Estimated by a model fitted to DFT

{"formula": "monoclinic HfO2", "sg": "P21/c", "case": "Ba on Hf's site next to Na on Hf's site", "xc": "ML-HSE06", "binding energy (positive if they attract) (Ba_Hf(0) + Na_Hf(-1) → Ba_Hf–Na_Hf(-1)) [eV]": 1.96}
{"formula": "CaF2", "sg": "Fm-3m", "case": "single Mn interstitial and the Ca vacancy side by side", "xc": "ML-estimated HSE06", "remark": "shallow levels aren't counted", "-2/-3 transition level relative to the CBM (downward) [eV]": 0.12}
{"formula": "GeO2", "sg": "P42/mnm", "case": "-1 state of Br in interstitial configuration, rutile", "xc": "surrogate r2SCAN", "kinetic barrier to long-range diffusion [eV]": 0.44}
{"formula": "Hf0.5Zr0.5O2 in hafnia's polar orthorhombic form, with Hf and Zr in alternate (001) planes", "case": "nearest-neighbour pair of substitutional Y on the Hf site and P occupying one O site", "xc": "ML-predicted HSE06", "remark": "shallow levels aren't counted", "transition level below conduction band (0/-2) [eV]": 2.69}
{"formula": "cubic GaSb", "case": "Ga_Sb-Na_Ga pair", "xc": "ML-predicted HSE06", "remark": "shallow levels aren't counted", "transition level above valence band (-1/-2) [eV]": 0.32}
{"formula": "bixbyite Sc2O3", "case": "complex of Li on the Sc site and Nb substituting for Sc", "xc": "surrogate HSE06", "defect-pair binding energy for Li_Sc(-2) + Nb_Sc(0) → Li_Sc–Nb_Sc(-2) [eV]": 0.17}
{"formula": "rhombohedral LaAlO3", "case": "La-site Ge complexed with vanadium in an interstitial position", "xc": "ML-estimated DFT-HSE06", "association energy ((Ge_La–vanadium_i)²⁺ from Ge_La⁺ + vanadium_i⁺, positive if bound) [eV]": 1.53}
{"formula": "zircon-type ZrSiO4", "case": "Mg_Zr-V_O pair", "xc": "ML-estimated HSE06", "E_B (neutral) [eV]": 6.67}
{"formula": "SiC", "case": "substitutional As on the Si sublattice diffusing with a Si vacancy carrying total charge +3, 4H", "xc": "ML-HSE06", "migration barrier [eV]": 6.46}
{"formula": "monoclinic ZrO2", "case": "single Cr interstitial directly beside Nb on the Zr sublattice", "xc": "surrogate HSE06", "remark": "shallow levels aren't counted", "E(0/-1) − E_VBM [eV]": 4.4}
{"formula": "InGaZnO4", "sg": "P2/m", "case": "Se-on-O substitution next to the Zn-on-Ga substitution, an ordered alloy", "xc": "ML-HSE06", "remark": "shallow levels aren't counted", "thermodynamic charge transition level (+5/+3) from the valence band [eV]": 0.24}
{"formula": "diamond cubic Si", "case": "Ru_Si-Se_Si pair", "xc": "ML-predicted HSE06", "remark": "shallow levels aren't counted", "position of the +2/+1 level above the VBM [eV]": 0.57}
{"formula": "α-quartz SiO2", "case": "complex of a Ca_Si substitution and an extra, interstitial Cu atom", "xc": "ML-predicted HSE06", "remark": "shallow levels aren't counted", "transition level above valence band (0/-1) [eV]": 2.84}
{"formula": "La2O3", "sg": "P-3m1", "case": "Re migration by the interstitial mechanism, hexagonal, charge -1", "xc": "ML-estimated r2SCAN", "migration enthalpy [eV]": 1.49}
{"formula": "C54 TiSi2", "case": "Sb_Si + V_Si complex", "xc": "ML-r2SCAN", "migration barrier [eV]": 1.03}
{"formula": "alpha-Al2O3", "sg": "R-3c", "case": "Re occupying one Al site next to substitutional Y on the Al site", "xc": "ML-estimated HSE06", "reaction energy gain for Re_Al(-2) + Y_Al(0) → Re_Al–Y_Al(-2) [eV]": 0.63}